Machine-learning estimates, not calculations

compound, space group, system, method, result
monoclinic ZrO2, P21/c, Mg replacing a Zr atom beside substitutional C on the Zr sublattice, ML-HSE06, charge-neutral pair binding energy 1.3 eV
α-Al2O3, -, 1NN complex of Na on the Al sublattice with the S-on-O substitution, surrogate HSE06, binding energy (positive if they attract) (Na_Al(-2) + S_O(+2) → Na_Al–S_O(0)) 2.87 eV
polar orthorhombic HfO2, -, Ta replacing a Hf atom beside a Sc atom occupying a Hf site, surrogate HSE06, binding energy of the 0 complex 0.26 eV
4H-SiC, P63mc, 1NN complex of F at a site normally held by C with Ni at an interstitial site, ML-predicted HSE06, charge-conserving binding energy for F_C(+1) + Ni_i(+1) → F_C–Ni_i(+2) 1.18 eV
α-quartz SiO2, -, "extra, interstitial chromium atom paired with an extra, interstitial lithium atom", estimated HSE06, fixed-charge binding energy for Cr_i(+2) + Li_i(+1) → Cr_i–Li_i(+3) -1.65 eV
hexagonal BN, -, Nb_B substitutional defect as a nearest neighbour of Na on the B sublattice, ML-estimated HSE06, binding energy evaluated at mid-gap 3.23 eV